Machine-learning estimates for possibly hypothetical materials:

zircon-type HfSiO4(100)–Cu(001) interface
functional: ML-r2SCAN+rVV10 with HSE06 band edges
ΦBn: 2.5 eV

Si–amorphous N0.9Nb0.1O2.5 interface
functional: ML-r2SCAN with hybrid band edges
remark: a learned potential made the glass; this method failed a lab check
CBO (barrier for electrons): 1.6 eV

Sr-ended orthorhombic perovskite-type SrZrO3(101)–Cr(110) interface
functional: ML-r2SCAN+rVV10 with HSE06 band edges
ΦBn: 1.2 eV

trigonal MgBr2 [P-3m1, no. 164], temperature: 300 K
functional: ML-r2SCAN+U+rVV10
isotopically pure lattice thermal conductivity: 5 W/m·K

tetragonal TaTiW5N7 [I4_1/a, no. 88]
functional: ML-r2SCAN+rVV10
elastic shear modulus: 198 GPa

(001)-oriented tetragonal WZnAl2 surface [P4/nmm, no. 129]
functional: ML-DFT-r2SCAN
WF: 4.2 eV

SiSrON glass (30.4 at.% Si, 7.1 at.% Sr, 51.2 at.% O and 11.2 at.% N)
functional: ML-DFT-r2SCAN
remark: a learned potential made the glass
ΔEf: -2.6 eV per atom

monoclinic Si4ON5H [Cm, no. 8]
functional: ML-DFT-r2SCAN
hole effective mass: 2.5 m0

trigonal Pr3Zr3Ta2SbO18 [P-31c, no. 163]
functional: ML-DFT-r2SCAN
static dielectric constant κ: 25

Nb(110) on MoN-ended MoN(11−20) (δ-MoN structure)
functional: ML-r2SCAN+rVV10
remark: this method failed a lab check
reversible work per unit area to separate the interface into two free surfaces: 4.5 J m⁻²

Y2In–Ga2AsSb(110) interface
functional: ML-r2SCAN with HSE06 band edges
remark: this method failed a lab check
ΦBn: 0.0 eV

rhombohedral ordered Mg1.5Zn3.5Ga [R-3m, no. 166], Zn/Ga site exchange, charge: 0
functional: ML-DFT-r2SCAN
formation energy of a pair of neighbouring anti-site defects: 0.0 eV